formula  functional  remark  estimated Tauc gap energy E<sub>T</sub> [eV]
amorphous Ga32Sb5Se63  ML-r2SCAN with HSE06's shift  a learned potential made the glass; this method failed a lab check  1.60
amorphous Ti<sub>0.3</sub>Ga<sub>0.27</sub>Zr<sub>0.25</sub>Al<sub>0.18</sub>O<sub>1.775</sub>  ML-r2SCAN with HSE06's shift  a learned potential made the glass; this method failed a lab check  4.38
amorphous Ti49In34Zr17 oxide  ML-r2SCAN with HSE06's shift  a learned potential made the glass; this method failed a lab check  4.07
amorphous Si37Hf34Au29 oxynitride with 50% N  ML-r2SCAN with HSE06's shift  a learned potential made the glass; this method failed a lab check  3.27